Estimated by a model fitted to DFT

compound, symmetry, system, theory, result
rutile SnO2, P42/mnm, single In atom replacing Sn adjacent to substitutional Si on the Sn site, surrogate HSE06, defect-pair binding energy for In_Sn(-1) + Si_Sn(0) → In_Sn–Si_Sn(-1) 0.2 eV
silicon, -, Sr on Si's site next to interstitial F, ML-estimated HSE06, charge-conserving binding energy for Sr_Si(+1) + F_i(+1) → Sr_Si–F_i(+2) 1.09 eV
InGaZnO4, P2/m, "Na on Zn's site next to Si on Zn's site, an ordered alloy", ML-HSE06, energy gain upon Na_Zn(-1) + Si_Zn(+2) → Na_Zn–Si_Zn(+1) 0.9 eV
orthorhombic Si2N2O, -, 1NN complex of Li on the Si sublattice with Ti at a site normally held by Si, surrogate HSE06, pair binding energy at total charge -1 0.81 eV
4H-SiC, -, Sn at a Si site beside O in place of one C atom, estimated HSE06, neutral complex dissociation energy 1.14 eV
α-Al2O3, R-3c, Be on Al's site next to La on Al's site, surrogate HSE06, binding energy (positive if they attract) (Fermi level at mid-gap) 0.38 eV
"SiGe, ordered as zinc blende (the real alloy is random)", -, nearest-neighbour configuration of an extra Cu atom between lattice sites and a single C interstitial, ML-HSE06, binding energy for C_i(-2) + Cu_i(+1) → C_i–Cu_i(-1) 1.57 eV
anatase TiO2, -, nearest-neighbour configuration of W on the Ti sublattice and F substituting for O, ML-predicted HSE06, binding energy (positive if they attract) (Fermi level at the host's own trapped hole's level) -0.31 eV